Surrogate-model predictions for known or invented materials.

- MnFe6Zr in R-3m: ML-DFT-r2SCAN interband ε2 (1.5 eV) 29
- La3Ag3Au2 in P-62m: ML-DFT-r2SCAN interband ε2 (1.5 eV) 20
- Ba2PdCu6Sn in C2/m: ML-DFT-r2SCAN interband ε2 (1.5 eV) 22
- Sm2Fe3Ni8As4Rh in Pmm2: ML-DFT-r2SCAN interband ε2 (1.5 eV) 27
- Gd2AlGaPt8 in F-43m: ML-DFT-r2SCAN interband ε2 (1.5 eV) 24
- Zr4Mn2MoN in P-3m1: ML-DFT-r2SCAN interband ε2 (1.5 eV) 28
- NaFeCu6Se5 in P-4m2: ML-DFT-r2SCAN interband ε2 (1.5 eV) 7
- Y14Zr3In12Cu27 in P4/mmm: ML-DFT-r2SCAN interband ε2 (1.5 eV) 20
- Sc12Ni3Ag2Sb11Te4 in C2/m: ML-DFT-r2SCAN interband ε2 (1.5 eV) 16
- YAg3Ge in Pma2: ML-DFT-r2SCAN interband ε2 (1.5 eV) 25
- Y3MgSnRh7 in P4/mmm: ML-DFT-r2SCAN interband ε2 (1.5 eV) 24
- Sc2Co3Al9 in Cmcm: ML-DFT-r2SCAN interband ε2 (1.5 eV) 22
- ZrIr3P4 in P63/m: ML-DFT-r2SCAN interband ε2 (1.5 eV) 15
- FeSrSn in P63mc: ML-DFT-r2SCAN interband ε2 (1.5 eV) 19
- VTa4Sn in C2/m: ML-DFT-r2SCAN interband ε2 (1.5 eV) 31
- CaScZn17 in R3m: ML-DFT-r2SCAN interband ε2 (1.5 eV) 28
- Mg3Al4In4AgIrAu3 in P-3m1: ML-DFT-r2SCAN interband ε2 (1.5 eV) 16
- La5Ga2Al in I4/mcm: ML-DFT-r2SCAN interband ε2 (1.5 eV) 28
- Rh2Co2IrPtZn2 in P-4m2: ML-DFT-r2SCAN interband ε2 (1.5 eV) 37
- Pt4Cu3Al2 in P-3c1: ML-DFT-r2SCAN interband ε2 (1.5 eV) 22
- Y6PtHf5 in P4/mmm: ML-DFT-r2SCAN interband ε2 (1.5 eV) 23
- CoS in P63/mmc: ML-DFT-r2SCAN interband ε2 (1.5 eV) 21
- Nd4CaSi3 in I4/mcm: ML-DFT-r2SCAN interband ε2 (1.5 eV) 18
- NbPa3O8 in R-3m: ML-DFT-r2SCAN interband ε2 (1.5 eV) 4.6